Values estimated by a neural network for known or invented materials (not calculations):

[ML-DD-r2SCANH with spin-orbit coupling] cubic Na₂Sn₂O₃ (I2₁3): offset of the lowest direct gap above the band gap computed with DD-r²SCANH = 0.009 eV
[ML-DD-r2SCANH with spin-orbit coupling] rhombohedral Sr₅OS₄ (R3̄m): offset of the lowest direct gap above the band gap computed with DD-r²SCANH = 0.262 eV
[ML-DD-r2SCANH with spin-orbit coupling] triclinic Rb₂Zn₂PO (P1̄): offset of the lowest direct gap above the band gap computed with DD-r²SCANH = 0.048 eV
[ML-DD-r2SCANH with spin-orbit coupling] AgCdGaS3 (C2221): offset of the lowest direct gap above the band gap computed with DD-r²SCANH = 0.003 eV
[ML-DD-r2SCANH with spin-orbit coupling] cubic Ba₂CeTiO₆ (Fm3̄m): offset of the lowest direct gap above the band gap computed with DD-r²SCANH = 0.008 eV
[ML-DD-r2SCANH with spin-orbit coupling] monoclinic Cs₃Cu₅O₄ (P2₁/c): offset of the lowest direct gap above the band gap computed with DD-r²SCANH = 0.010 eV
[ML-DD-r2SCANH with spin-orbit coupling] orthorhombic Rb₂BaBr₄ (Cmce): offset of the lowest direct gap above the band gap computed with DD-r²SCANH = 0.010 eV
[ML-DD-r2SCANH with spin-orbit coupling] orthorhombic Cd₃SbO₄(AlO₃) (Pna2₁): offset of the lowest direct gap above the band gap computed with DD-r²SCANH = 0.055 eV
[ML-DD-r2SCANH with spin-orbit coupling] orthorhombic Mg₆Al₆Ir₂S₁₉ (Cmcm): offset of the lowest direct gap above the band gap computed with DD-r²SCANH = 0.031 eV
[ML-DD-r2SCANH with spin-orbit coupling] monoclinic K₇B₂Sb₇Se₁₀ (Pm): offset of the lowest direct gap above the band gap computed with DD-r²SCANH = 0.033 eV
[ML-DD-r2SCANH with spin-orbit coupling] trigonal Cd₂ZnO₃ (P3̄m1): offset of the lowest direct gap above the band gap computed with DD-r²SCANH = 0.232 eV
[ML-DD-r2SCANH with spin-orbit coupling] Sb4SiTe8 (F-43m): offset of the lowest direct gap above the band gap computed with DD-r²SCANH = 0.272 eV
[ML-DD-r2SCANH with spin-orbit coupling] triclinic AsTbW₂O₈ (P1̄) (remark: 4f levels left out): offset of the lowest direct gap above the band gap computed with DD-r²SCANH = 0.069 eV
[ML-DD-r2SCANH with spin-orbit coupling] Mg2GaPN4 (I-4): offset of the lowest direct gap above the band gap computed with DD-r²SCANH = 0.301 eV
[ML-DD-r2SCANH] Cu2ZnSiTe2S2 (C2): offset of the lowest direct gap above the band gap computed with DD-r²SCANH = 0.009 eV
[ML-DD-r2SCANH with spin-orbit coupling] CuAlSn2P4 (I-4): offset of the lowest direct gap above the band gap computed with DD-r²SCANH = 0.019 eV